ML-HSE06 with spin–orbit coupling gives the AlSb/In0.75Al0.25P0.75Sb0.25 interface, (001) orientation, at the in-plane lattice constant of GaSb (remark: this method failed a lab check) a conduction band lineup (In0.75Al0.25P0.75Sb0.25 measured from AlSb) of -0.7 eV.
ML-HSE06 with spin–orbit coupling predicts that the In0.5Al0.5As0.75P0.25/AlAs1−xSbx (x = 0.25) interface, (001) orientation, at the in-plane lattice constant of InP (remark: this method failed a lab check) has a conduction band lineup (AlAs0.75Sb0.25 measured from In0.5Al0.5As0.75P0.25) of 0.1 eV.
ML-HSE06 with spin–orbit coupling predicts that the ZnSe/Al0.25Ga0.75As0.625Sb0.375 interface, (001) orientation, at the in-plane lattice constant of GaAs (remark: this method failed a lab check) has a conduction band lineup (Al0.25Ga0.75As0.625Sb0.375 measured from ZnSe) of 0.2 eV.
ML-HSE06 with spin–orbit coupling predicts that the AlxGa1−xAs (x = 0.8125)/AlAs1−xPx (x = 0.375) interface, (001) orientation, at the in-plane lattice constant of GaAs (remark: this method failed a lab check) has a conduction band lineup (AlAs0.625P0.375 measured from Al0.8125Ga0.1875As) of -0.3 eV.
ML-HSE06 with spin–orbit coupling predicts that the AlSb/InxAl1−xAs (x = 0.25) interface, (001) orientation, at the in-plane lattice constant of InAs (remark: this method failed a lab check) has a conduction band lineup (In0.25Al0.75As measured from AlSb) of -0.5 eV.
ML-HSE06 with spin–orbit coupling gives In0.625Ga0.375As0.6875P0.3125/InAs on AlAs0.4375Sb0.5625(001) (remark: this method failed a lab check) a conduction band lineup (InAs measured from In0.625Ga0.375As0.6875P0.3125) of -0.2 eV.
ML-HSE06 with spin–orbit coupling predicts that the Zn0.375Cd0.625S0.0625Se0.9375/AlAs1−xSbx (x = 0.5) interface, (110) orientation, at the in-plane lattice constant of GaAs (remark: this method failed a lab check) has a conduction band lineup (AlAs0.5Sb0.5 measured from Zn0.375Cd0.625S0.0625Se0.9375) of 0.4 eV.
ML-HSE06 with spin–orbit coupling gives the InxGa1−xAs (x = 0.0625)/AlP interface, (001) orientation, at the in-plane lattice constant of GaAs (remark: this method failed a lab check) a conduction band lineup (AlP measured from In0.0625Ga0.9375As) of -0.3 eV.
ML-HSE06 with spin–orbit coupling gives In0.3125Al0.125Ga0.5625P/AlAs on GaAs(110) (remark: this method failed a lab check) a conduction band lineup (AlAs measured from In0.3125Al0.125Ga0.5625P) of -0.2 eV.
ML-HSE06 with spin–orbit coupling gives Zn0.5625Cd0.4375Se/Hg0.25Mg0.75S0.75Te0.25 on InP(001) (remark: this method failed a lab check) a conduction band lineup (Hg0.25Mg0.75S0.75Te0.25 measured from Zn0.5625Cd0.4375Se) of 0.1 eV.
ML-HSE06 with spin–orbit coupling gives Ge/Si0.4375Ge0.5Sn0.0625 on Si0.21875Ge0.78125(001) (remark: this method failed a lab check) a conduction band lineup (Si0.4375Ge0.5Sn0.0625 measured from Ge) of -0.1 eV.
ML-HSE06 with spin–orbit coupling gives the Si1−xGex (x = 0.09375)/Si1−xGex (x = 0.28125) interface, (001) orientation, at the in-plane lattice constant of Si0.90625Sn0.09375 (remark: this method failed a lab check) a conduction band lineup (Si0.71875Ge0.28125 measured from Si0.90625Ge0.09375) of 0.2 eV.
ML-HSE06 with spin–orbit coupling predicts that Al0.0625Ga0.9375As0.5625Sb0.4375/In0.375Al0.625As on Hg0.0625Cd0.9375S(001) (remark: this method failed a lab check) has a conduction band lineup (In0.375Al0.625As measured from Al0.0625Ga0.9375As0.5625Sb0.4375) of 0.2 eV.
ML-HSE06 with spin–orbit coupling gives the ZnxMg1−xSe (x = 0.75)/InxAl1−xAs (x = 0.0625) interface, (001) orientation, at the in-plane lattice constant of GaSb (remark: this method failed a lab check) a conduction band lineup (In0.0625Al0.9375As measured from Zn0.75Mg0.25Se) of 0.1 eV.
ML-HSE06 with spin–orbit coupling gives the AlAs/GaP1−xSbx (x = 0.3125) interface, (001) orientation, at the in-plane lattice constant of GaAs (remark: this method failed a lab check) a conduction band lineup (GaP0.6875Sb0.3125 measured from AlAs) of 0.2 eV.
ML-HSE06 with spin–orbit coupling gives the Al0.4375Ga0.5625As0.75P0.25/AlxGa1−xAs (x = 0.6875) interface, (001) orientation, at the in-plane lattice constant of Si (remark: this method failed a lab check) a conduction band lineup (Al0.6875Ga0.3125As measured from Al0.4375Ga0.5625As0.75P0.25) of 0.0 eV.
ML-HSE06 with spin–orbit coupling gives the GaAs/InAs1−xPx (x = 0.8125) interface, (001) orientation, at the in-plane lattice constant of In0.3125Ga0.6875As0.9375P0.0625 (remark: this method failed a lab check) a conduction band lineup (InAs0.1875P0.8125 measured from GaAs) of -0.1 eV.
ML-HSE06 with spin–orbit coupling predicts that the Hg0.375Cd0.125Mg0.5Te/CdxMg1−xTe (x = 0.875) interface, (001) orientation, at the in-plane lattice constant of Hg0.3125Cd0.6875Te (remark: this method failed a lab check) has a conduction band lineup (Cd0.875Mg0.125Te measured from Hg0.375Cd0.125Mg0.5Te) of 0.2 eV.
ML-HSE06 with spin–orbit coupling gives In0.4375Al0.5625As/ZnS0.1875Se0.8125 on ZnTe(001) (remark: this method failed a lab check) a conduction band lineup (ZnS0.1875Se0.8125 measured from In0.4375Al0.5625As) of 0.0 eV.
ML-HSE06 with spin–orbit coupling gives the Si1−xGex (x = 0.3125)/Si1−xGex (x = 0.375) interface, (001) orientation, at the in-plane lattice constant of AlAs0.1875P0.8125 (remark: this method failed a lab check) a conduction band lineup (Si0.625Ge0.375 measured from Si0.6875Ge0.3125) of 0.0 eV.
ML-HSE06 with spin–orbit coupling predicts that the Zn0.75Cd0.25S0.5Te0.5/Hg0.5Zn0.5S0.3125Se0.6875 interface, (001) orientation, at the in-plane lattice constant of AlAs (remark: this method failed a lab check) has a conduction band lineup (Hg0.5Zn0.5S0.3125Se0.6875 measured from Zn0.75Cd0.25S0.5Te0.5) of -1.2 eV.
ML-HSE06 with spin–orbit coupling gives the In0.125Al0.875As0.25Sb0.75/AlAs interface, (001) orientation, at the in-plane lattice constant of GaSb (remark: this method failed a lab check) a conduction band lineup (AlAs measured from In0.125Al0.875As0.25Sb0.75) of -0.6 eV.
ML-HSE06 with spin–orbit coupling gives In0.375Ga0.625As0.375Sb0.625/In0.8125Al0.1875As on GaSb(001) (remark: this method failed a lab check) a conduction band lineup (In0.8125Al0.1875As measured from In0.375Ga0.625As0.375Sb0.625) of -0.2 eV.
ML-HSE06 with spin–orbit coupling predicts that the InxGa1−xAs (x = 0.625)/In0.125Al0.875P0.5625Sb0.4375 interface, (001) orientation, at the in-plane lattice constant of InP (remark: this method failed a lab check) has a conduction band lineup (In0.125Al0.875P0.5625Sb0.4375 measured from In0.625Ga0.375As) of 0.7 eV.